Compound, Symmetry, Method, Predicted absorption threshold measured from the band-gap energy [eV]
Ca2YPaO6, P21/c, ML-r2SCAN shifted to the HSE06 gap + spin-orbit coupling, 0.31